ML-r2SCAN+rVV10 predicts that rhombohedral MgB₂Se₄ (R3̄m) (remark: without LO-TO splitting) has a highest-frequency Γ mode without LO–TO splitting of 791 cm⁻¹.

ML-DD-RSH-CAM with spin-orbit coupling gives Li2V4O11 (C2/m) an estimated energy band gap of 4.21 eV.

ML-r2SCAN+U predicts that triclinic La₅As₄O₁₆ (P1) has a bulk modulus B0 of 82 GPa.

ML-r2SCAN+rVV10 gives a (001)-oriented monoclinic LiFeSe₂ surface (Cm) (from the bulk band edges) an ionization potential (IP) of 5.19 eV.

ML-hybrid DFT (HSE06) predicts that monoclinic C₆H₄ClCu₂N₅ (Cc) has an estimated energy band gap of 2.51 eV.

ML-DFT (r2SCAN) gives amorphous Zr64Lu18Y11Al7 oxynitride with 28% N (remark: a learned potential made the glass) a dielectric constant κ (static) of 23.2.

ML-DFT (r2SCAN) predicts that SrAl2Si2O8 (P-3) (remark: without LO-TO splitting) has a highest-frequency Γ mode without LO–TO splitting of 1157 cm⁻¹.

ML-r2SCAN with HSE06's shift gives a-Si₀.₄₃Sb₀.₁₆Se₀.₄₁ (remark: a learned potential made the glass; this method failed a lab check) an estimated Tauc optical gap of 1.31 eV.

ML-DFT (r2SCAN) predicts that cubic Th₂Ir₆B (Fm3̄m) has a shear elastic modulus of 89 GPa.

ML-r2SCAN+rVV10 with HSE06 band edges predicts that Pm-3m LuPd(100) on Fm-3m CdO(100) (remark: this method failed a lab check) has a barrier height ΦBn of -1.07 eV.

an ML model of the study of adsorption in HSE06 (starting from r2SCAN's structures) gives a (100)-oriented cubic Be₁₅WS₁₆ surface (I4̄3m) a HSE06 ΔE_ads(H) of -0.50 eV.

ML-DFT (r2SCAN) predicts that K4BaU3O12 (Im-3m) has a valence-band hole effective mass of 2.15 mₑ.